Surrogate-model predictions

| compound | space group | case | functional | remark | result |
|---|---|---|---|---|---|
| monoclinic HfO2 | - | single La atom replacing Hf and substitutional Li on the Hf site on neighbouring sites | ML-predicted HSE06 | shallow levels aren't counted | +1/0 level below the conduction band minimum 5.18 eV |
| HfZrO4 | Pc | La on Zr's site next to interstitial O, an ordered alloy | ML-estimated HSE06 | shallow levels aren't counted | transition level below conduction band (+1/-1) 4.39 eV |